| Compound | Theory | Remark | Ideal work of separation (W_sep) [J/m²] |
|---|---|---|---|
| hexagonal Zr (0001)/monoclinic Ba2TiO4 (10-1) | ML-r2SCAN+rVV10 | this method failed a lab check | 1.6 |